Formula, Space group, Case, Theory, Barrier height for migration [eV]
MgW2O7, P2_1/m, "vacancy-mediated Mg self-diffusion, ion charge: 2, path: the easiest", ML-r2SCAN on a learned potential's paths, 1.9
Sr3Ga2O6, I4/mmm, "vacancy-mediated Sr self-diffusion, ion charge: 2, path: the easiest", ML-HSE06 on a learned potential's paths, 1.2
C6H10N4O6, C2/c, "N migration by the interstitial mechanism, charge: 2, path: the easiest", ML-HSE06 on a learned potential's paths, 0.8
C10H17N3O5S, P2_1, "interstitial N diffusion, ion charge: 3, path: the easiest", ML-r2SCAN on a learned potential's paths, 0.7
MnB, Cmcm, "B migration by the vacancy mechanism, path: the easiest", ML-r2SCAN on a learned potential's paths, 1.0
RaSnO3, Pm-3m, "interstitial Ra diffusion, ion charge: 2, path: the easiest", ML-HSE06 on a learned potential's paths, 0.6
Sb2O2S, Pnnm, "O migration by the vacancy mechanism, charge: -2, path: the easiest", ML-r2SCAN on a learned potential's paths, 0.4
Ba3SrMnTe2Pb3O8, P-1, "Te migration by the interstitial mechanism, charge: 1, path: the easiest", ML-HSE06 on a learned potential's paths, 0.5
Bi2TeSeS, R3m, "Bi migration by the vacancy mechanism, charge: 3, path: the easiest", ML-HSE06 on a learned potential's paths, 1.3
CaRhIr, Cmcm, "interstitial Rh diffusion, path: the easiest", ML-r2SCAN on a learned potential's paths, 0.7
Eu2SCl2O, P4/nmm, "interstitial Cl diffusion, path: the easiest", ML-r2SCAN+rVV10 on a learned potential's paths, 0.1
Sc3N, P-3m1, "vacancy-mediated N self-diffusion, path: the easiest", ML-r2SCAN on a learned potential's paths, 2.6
Rb2Sr8Te9, P3_2, "vacancy-mediated Sr self-diffusion, ion charge: 2, path: the easiest", ML-HSE06 on a learned potential's paths, 1.2
Mg3GaN3, P6_3/mmc, "vacancy-mediated Mg self-diffusion, ion charge: 2, path: the easiest", ML-HSE06 on a learned potential's paths, 1.1
SrB4O7, C2/c, "Sr migration by the vacancy mechanism, charge: 2, path: the easiest", ML-HSE06 on a learned potential's paths, 3.0
Ag2CdSnSe2S2, C2, "vacancy-mediated Ag self-diffusion, ion charge: 1, path: the easiest", ML-HSE06 on a learned potential's paths, 0.5
ordered Hg0.5Zn0.5Te, P-4m2, "vacancy-mediated Te self-diffusion, ion charge: -2, path: the easiest", ML-r2SCAN+rVV10 on a learned potential's paths, 1.1
NaCl-type radium oxide, -, "vacancy-mediated O self-diffusion, ion charge: -2, path: the easiest", ML-HSE06 on a learned potential's paths, 0.8
Ni8InSi7, P-1, "interstitial Ni diffusion, path: the easiest", ML-r2SCAN on a learned potential's paths, 1.0
Cu3AsS4, Pmn2_1, "vacancy-mediated Cu self-diffusion, ion charge: 1, path: the easiest", ML-HSE06 on a learned potential's paths, 0.8
ordered Ga0.5In0.5N, Pmc2_1, "vacancy-mediated N self-diffusion, ion charge: -3, path: the easiest", ML-HSE06 on a learned potential's paths, 1.9
ScGa2, P6/mmm, "interstitial Ga diffusion, path: the easiest", ML-r2SCAN on a learned potential's paths, 0.3
ZnO, Fm-3m, "O migration by the vacancy mechanism, charge: -2, path: the easiest", ML-HSE06 on a learned potential's paths, 1.4
Al3NbN4, Pm-3m, "vacancy-mediated N self-diffusion, path: the easiest", ML-r2SCAN on a learned potential's paths, 2.7
Y2ReC2, Pnma, "Y migration by the vacancy mechanism, path: the easiest", ML-r2SCAN on a learned potential's paths, 2.0
RbC6O3NH2Cl2, P-1, "vacancy-mediated Rb self-diffusion, ion charge: 1, path: the easiest", ML-r2SCAN+rVV10 on a learned potential's paths, 0.5
CsNdSe2, R-3m, "vacancy-mediated Nd self-diffusion, ion charge: 1, path: the easiest", ML-HSE06 on a learned potential's paths, 1.8
LaNiN3, C2/m, "La migration by the vacancy mechanism, charge: 2, path: the easiest", ML-r2SCAN on a learned potential's paths, 1.7
MgPdBN, P4/nmm, "interstitial Mg diffusion, path: the easiest", ML-r2SCAN on a learned potential's paths, 0.8
VTi8O7, Cmmm, "interstitial O diffusion, path: the easiest", ML-r2SCAN on a learned potential's paths, 1.7
TmAgSe2, P2_12_12_1, "interstitial Ag diffusion, ion charge: 1, path: the easiest", ML-HSE06 on a learned potential's paths, 0.2
RbB4CN3, Cmcm, "vacancy-mediated B self-diffusion, ion charge: 2, path: the easiest", ML-r2SCAN on a learned potential's paths, 1.9